| Formula | Symmetry | Functional | Colour CIELAB (L*) |
|---|---|---|---|
| rhombohedral Rh3Se8 | No. 148 | ML-r2SCAN | 73.7 |
| orthorhombic La5Cu25Ni15Ag3 | No. 67 | ML-r2SCAN | 81.0 |
| Mg6IrBi2 | Immm | ML-r2SCAN+rVV10 | 67.8 |
| Ca2RhAgPt | P21/m | ML-r2SCAN | 75.3 |
| cubic Co7Ge | No. 229 | ML-r2SCAN | 81.2 |
| Pt2BiGe | R-3m | ML-r2SCAN | 85.6 |
| monoclinic Sc2Mg3La2 | No. 12 | ML-r2SCAN | 83.3 |
| trigonal Hf3Mo2Pt | No. 164 | ML-r2SCAN | 78.3 |
| monoclinic La2Ni6AgSi | No. 12 | ML-r2SCAN | 80.8 |
| orthorhombic Ca2Pd5Pt5 | No. 47 | ML-r2SCAN | 84.0 |
| tetragonal V4Mn5Pd | No. 123 | ML-r2SCAN | 74.7 |
| orthorhombic Sc2InRuO8 | No. 65 | ML-r2SCAN | 64.8 |
| Sr8La4Gd36Ag3 | Im-3m | ML-r2SCAN | 79.1 |
| orthorhombic Fe2InIrO8 | No. 65 | ML-r2SCAN | 66.7 |
| tetragonal TiMo5Ga2 | No. 115 | ML-r2SCAN | 81.1 |
| tetragonal W3TaGa4 | No. 123 | ML-r2SCAN | 77.5 |
| triclinic Zr6ScMnSi5 | No. 1 | ML-r2SCAN | 74.9 |
| tetragonal Ba4Sb4O11 | No. 123 | ML-r2SCAN | 38.4 |
| hexagonal V9Sn2As | No. 185 | ML-r2SCAN | 80.7 |
| cubic NbRh4Ir | No. 216 | ML-r2SCAN | 86.2 |
| tetragonal Nd3Hf4In2Sb4Pd2 | No. 129 | ML-r2SCAN | 74.3 |
| rhombohedral Sc12Zn4Sn3Ir3Au2 | No. 166 | ML-r2SCAN | 74.1 |
| rhombohedral Pd2MgGa | No. 160 | ML-r2SCAN | 80.5 |
| cubic VRu | No. 221 | ML-r2SCAN | 81.4 |
| orthorhombic ScRu2C3 | No. 63 | ML-r2SCAN | 75.4 |
| orthorhombic Ti2VAl2 | No. 38 | ML-r2SCAN | 78.2 |
| hexagonal LaAgIr | No. 187 | ML-r2SCAN | 79.1 |
| orthorhombic Sc3Au2Pt4 | No. 18 | ML-r2SCAN | 76.1 |
| Mg8Pt2Ge | C2/m | ML-r2SCAN | 84.7 |
| Rh6PdPt5 | Immm | ML-r2SCAN | 91.1 |
| monoclinic SrRhZn11 | No. 12 | ML-r2SCAN | 84.5 |
| rhombohedral GaPdAu | No. 166 | ML-r2SCAN | 82.0 |